To the reader: each result here is what a machine-learned model estimates the named functional would give, not a calculation or measurement. Some random noise has been added.

The surrogate DFT-HSE06 data give the pairing energy (neutral defects, isolated defects minus complex) for Ni_Ge–Ca_Ge in α-Ge as about 1.5 eV.
The value we adopt for the surrogate DFT-r2SCAN bulk-to-interface transfer energy (dopant energy at the best interface site minus that in the semiconductor) of TiGe2 (C54) on Ge (111) with an extra hydrogen atom between lattice sites at the interface (remark: an idealized interface) is about -0.7 eV.
For Na on In's site next to interstitial F in CuAu-I ordered InGaAs2 (P-4m2, an ordered alloy), we find the surrogate DFT-HSE06 association energy for neutral pair from neutral constituents (energy released on pairing) to be 1.4 eV.
Turning to an interstitial copper atom at the interface that SiGe (110) forms with ZrGe (FeB type) (remark: an idealized interface), the surrogate DFT-r2SCAN segregation energy (energy change on moving the dopant from inside the semiconductor to its most stable interface site) amounts to -2.1 eV.
The surrogate DFT-r2SCAN number for the minimum segregation energy (interface minus semiconductor interior, at the most favourable site) of an interface between Y3Si5 and Ge (111) containing boron at an interstitial site (remark: an idealized interface) is about -3.4 eV.
For a system consisting of a defect pair in 1L-MoSe2 with an extra fluorine atom on the monolayer next to carbon substituting for Se (remark: all defects neutral), the surrogate DFT-HSE06 binding energy is 2.59 eV.
If you need the interface segregation energy (lowest-energy interface site minus semiconductor bulk site) for the Au_i defect at the interface of IrSi on Si (110) (remark: an idealized interface), surrogate DFT-r2SCAN gives about -1.83 eV.
The surrogate r2SCAN+rVV10 work of separation for the Pt (111)/B-ended TiB2 (0001) (aluminium diboride type) junction incorporating hydrogen at a dose of 3.6e14 cm^-2 (remark: this method has passed no lab check, and failed one on pairs that react) is 3.0 J/m^2.
What does surrogate DFT-HSE06 give for the Eb (positive = bound) for neutral pair from neutral constituents of Mg at the Si position adjacent to Mn at the Si position (MgSi–MnSi) in β-trisilicon tetranitride (P6_3/m)? 1.6 eV.
The surrogate DFT-r2SCAN functional places the segregation energy (dopant energy at the best interface site minus that inside the semiconductor) for the P_Si substitutional defect placed at the a-Lu0.8Ti0.2O1.6-on-Si (001) interface (remark: an idealized interface; a learned potential made the glass) at -0.37 eV.
